ML-HSE06 hybrid DFT gives Sr2MnV2O8(OH) in P21 a predicted band gap of 2.75 eV.
ML-HSE06 hybrid DFT predicts that CsIn7S9 in Pmmn has a predicted band gap of 2.32 eV.
ML-HSE06 hybrid DFT predicts that K2V7SbP8O34 in C2 has a predicted band gap of 2.12 eV.
ML-HSE06 hybrid DFT gives La4PdC in C2/c a predicted band gap of 0.00 eV.
ML-GW (G0W0@r²SCAN) gives Nd6WO12 in R-3 (remark: 4f levels left out) a predicted band gap of 5.02 eV.
ML-HSE06 hybrid DFT predicts that Zn2SiAs3 in Imm2 has a predicted band gap of 0.00 eV.
ML-GW (G0W0@r²SCAN) predicts that BaLa2ZnTe5 in I4/mcm has a predicted band gap of 1.33 eV.
ML-HSE06 hybrid DFT gives C26H22I2N2O2 in P-1 a predicted band gap of 3.12 eV.
ML-HSE06 hybrid DFT predicts that CsRb2Pa3N6 in P2 has a predicted band gap of 2.58 eV.
ML-HSE06 hybrid DFT predicts that Y6PtC3S4 in R-3m has a predicted band gap of 0.00 eV.
ML-HSE06 hybrid DFT gives CaHgTe2 in C2/m a predicted band gap of 1.52 eV.
ML-HSE06 hybrid DFT gives CsHgAlTe3 in C2/c a predicted band gap of 1.96 eV.
ML-HSE06 hybrid DFT gives CsY(SO4)2 in P-3 a predicted band gap of 7.56 eV.
ML-HSE06 hybrid DFT gives SnNb2O7 in Pa-3 a predicted band gap of 5.22 eV.
ML-HSE06 hybrid DFT predicts that KNaMgO2 in Pbcm has a predicted band gap of 4.27 eV.
ML-HSE06 hybrid DFT predicts that Te7O6F30 in R-3 has a predicted band gap of 5.02 eV.
ML-HSE06 hybrid DFT gives Na2MgTi(VO4)2(SO4) in Cc a predicted band gap of 4.22 eV.
ML-HSE06 hybrid DFT gives MgMo2O7 in P21 a predicted band gap of 5.16 eV.
ML-HSE06 hybrid DFT gives FrRbMnF6 in F-43m a predicted band gap of 5.57 eV.
ML-HSE06 hybrid DFT predicts that MnRu3W8S16 in F222 has a predicted band gap of 0.73 eV.
ML-HSE06 hybrid DFT gives C12H22Co5O14 in P-1 a predicted band gap of 4.21 eV.
ML-GW (G0W0@r²SCAN) predicts that Na2ZnSi3O8 in P21 has a predicted band gap of 7.63 eV.
ML-HSE06 hybrid DFT gives PaOsNpO in P4/nmm a predicted band gap of 0.00 eV.
ML-HSE06 hybrid DFT predicts that Rb2BaSnSe4 in P21 has a predicted band gap of 2.86 eV.